Output of a DFT surrogate for real and hypothetical materials (not first-principles results)

With ML-r²SCAN, we obtain for Ba4KO5 (I4/m) a single-crystal elastic constant C66 of 28.4 GPa.

Calculations on AlKGeTe4 (I-4) with ML-r²SCAN+rVV10 yield a single-crystal elastic constant C66 of 9.1 GPa.

With ML-r²SCAN, we obtain for BaNaP3O9 (P-1) a single-crystal elastic constant C66 of 25.1 GPa.

Calculations on VNb2TaN (P4/mmm) with ML-r²SCAN yield a single-crystal elastic constant C66 of 103.0 GPa.